Machine-learning estimates for possibly hypothetical materials (not calculations):

formula, symmetry, system, method, remark, "formation energy (charge +1, Fermi level at VBM) [eV]"
CdZn3Se4, P-43m, "Br on Se's site, in the growth that favours it most", ML-r2SCAN with HSE06 band edges, further charges may be stable, -0.97